# Values estimated by a neural network (not simulated directly)

ML-HSE06 run on RhSnS (space group P2_1/c, monoclinic), As replacing S (As(S)) (remark: further charges may be stable) finished: acceptor ionization energy (0/−1) = 0.00 eV
ML-HSE06 run on Zr2TaZnGe2 (space group P4/nmm, tetragonal) finished: estimated band gap = 0.00 eV
ML-HSE06, on the structure from r2SCAN run on Ba2La3SmSc4O14 (space group P4_2/mnm, tetragonal) finished: high-frequency dielectric constant (HSE06) = 4.16
ML-r2SCAN+rVV10 with HSE06 band edges run on HgCdTe2 (space group P3m1, trigonal), H interstitial (H(i)), at the allowed chemical potentials that minimize its formation energy (remark: further charges may be stable) finished: defect formation energy with EF halfway between the VBM and CBM = 1.44 eV